Surrogate-model predictions

{"formula": "hexagonal Ho (0001) on tetragonal CoSn2 (110)", "xc": "ML-predicted r2SCAN+rVV10", "work of separation [J/m²]": 3}
{"formula": "TiN (001) on top of SrMoO4 (001)", "xc": "ML-predicted r2SCAN+rVV10", "remark": "this method failed a lab check: a work of adhesion's change between two substrates", "work of separation [J/m²]": 0.9}
{"formula": "hexagonal TiB2 (0001) on AlB2-type YbSi2 (10-11)", "xc": "ML-predicted r2SCAN+rVV10", "work of separation [J/m²]": 3.8}
{"formula": "Pd (001) on top of polar orthorhombic hafnia-structured HfO2 (110)", "xc": "ML-predicted r2SCAN+rVV10", "remark": "this method failed a lab check: a work of adhesion's change between two substrates", "work of separation [J/m²]": 1.6}
{"formula": "orthorhombic ZrGe2 (021) on orthorhombic SrNbO3 (100)", "xc": "ML-predicted r2SCAN+rVV10", "work of separation [J/m²]": 2}
{"formula": "MAX-phase Ti2GaN (0001) on monoclinic In2Ge2O7 (111)", "xc": "ML-predicted r2SCAN+rVV10", "remark": "this method failed a lab check: work of separation", "work of separation [J/m²]": 4.6}
{"formula": "Bi (0001) on top of C-terminated Ti3AlC (111)", "xc": "ML-predicted r2SCAN+rVV10", "remark": "this method has passed no lab check, and failed one on pairs that react", "work of separation [J/m²]": 1.1}
{"formula": "hexagonal Co (0001) on cubic GaSb (111)A", "xc": "ML-predicted r2SCAN+rVV10", "remark": "this method failed a lab check: work of separation", "work of separation [J/m²]": 2.2}
{"formula": "cubic BeSe (110) on cubic LuNiSb (110)", "xc": "ML-predicted r2SCAN+rVV10", "work of separation [J/m²]": 0.8}
{"formula": "orthorhombic K2PtS2 (001) on tetragonal Pb2ZrTiO6 (110) [perovskite (100)]", "xc": "ML-predicted r2SCAN+rVV10", "work of separation [J/m²]": 0.5}
{"formula": "ZrSi2-type HfGe2 (001) on cubic TiRu (100)", "xc": "ML-predicted r2SCAN+rVV10", "work of separation [J/m²]": 4.5}
{"formula": "P4/mmm MnIr(110) on Cmcm BaZnOS(011)", "xc": "ML-predicted r2SCAN+rVV10", "remark": "this method failed a lab check: work of separation", "work of separation [J/m²]": 1.6}
{"formula": "marcasite-type CuSe2 (101) on hexagonal VP (10-10)", "xc": "ML-predicted r2SCAN+rVV10", "work of separation [J/m²]": 2}
{"formula": "α-Al (110) on CsCl-type HoHg (110)", "xc": "ML-predicted r2SCAN+rVV10", "work of separation [J/m²]": 2.1}
{"formula": "CuAu (101) on top of Ta-terminated tungsten carbide-structured TaN (10−12)", "xc": "ML-predicted r2SCAN+rVV10", "remark": "this method has passed no lab check, and failed one on pairs that react", "work of separation [J/m²]": 3.6}
{"formula": "Fm-3m Ag(110) on P63/mcm Sc5Ge3(10-11)", "xc": "ML-predicted r2SCAN+rVV10", "work of separation [J/m²]": 2.2}
{"formula": "Pbam Ru5Si3(100) on P63/mmc Ti(0001)", "xc": "ML-predicted r2SCAN+rVV10", "work of separation [J/m²]": 5.6}
{"formula": "orthorhombic PdGe (101) on tetragonal Cu2CdSiTe4 (001)", "xc": "ML-predicted r2SCAN+rVV10", "remark": "this method failed a lab check: work of separation", "work of separation [J/m²]": 1}
{"formula": "cubic Cu3Au (110) on bcc Mo (110)", "xc": "ML-predicted r2SCAN+rVV10", "work of separation [J/m²]": 3.7}
{"formula": "Pm-3m ScAl3(111) on P-3m1 CaCd2As2(0001)", "xc": "ML-predicted r2SCAN+rVV10", "remark": "this method failed a lab check: work of separation", "work of separation [J/m²]": 1.1}
{"formula": "fcc Rh (111) on monoclinic Ni3Sn4 (100)", "xc": "ML-predicted r2SCAN+rVV10", "work of separation [J/m²]": 3.5}
{"formula": "cubic LaPd3 (100) on orthorhombic Cu2SnTe3 (010)", "xc": "ML-predicted r2SCAN+rVV10", "work of separation [J/m²]": 1.9}
{"formula": "Pm-3m TiIr3(110) on Pm-3m NiAl(110)", "xc": "ML-predicted r2SCAN+rVV10", "work of separation [J/m²]": 4.2}
{"formula": "cubic BaF2 (111) on cubic ZnS (100)", "xc": "ML-predicted r2SCAN+rVV10", "work of separation [J/m²]": 0.7}
{"formula": "WC-type ZrTe (10-11) on trigonal GeO2 (10-10)", "xc": "ML-predicted r2SCAN+rVV10", "remark": "this method failed a lab check: work of separation", "work of separation [J/m²]": 3.3}
{"formula": "Co(0001) on NaCl(110) (rock salt structure)", "xc": "ML-predicted r2SCAN+rVV10", "remark": "this method failed a lab check: a work of adhesion's change between two substrates", "work of separation [J/m²]": 0.6}
{"formula": "monoclinic TaTe2 (20-1) on half-Heusler DyNiSb (110)", "xc": "ML-predicted r2SCAN+rVV10", "remark": "this method failed a lab check: work of separation", "work of separation [J/m²]": 1}
{"formula": "hexagonal Cd (10-11) on tetragonal Hf5Te4 (110)", "xc": "ML-predicted r2SCAN+rVV10", "work of separation [J/m²]": 1.1}
{"formula": "orthorhombic Pd3Te2 (010) on monoclinic CuAl (001)", "xc": "ML-predicted r2SCAN+rVV10", "work of separation [J/m²]": 2.5}
{"formula": "Pm-3m NbIr3(100) on I-4 ZnIn2Se4(100)", "xc": "ML-predicted r2SCAN+rVV10", "remark": "this method failed a lab check: work of separation", "work of separation [J/m²]": 2.6}
{"formula": "Pmmn CuTe(001) on I41/a SrWO4(001)", "xc": "ML-predicted r2SCAN+rVV10", "remark": "this method failed a lab check: work of separation", "work of separation [J/m²]": 0.3}
{"formula": "cubic Nb3Pt (110) on hcp Os (0001)", "xc": "ML-predicted r2SCAN+rVV10", "work of separation [J/m²]": 5.5}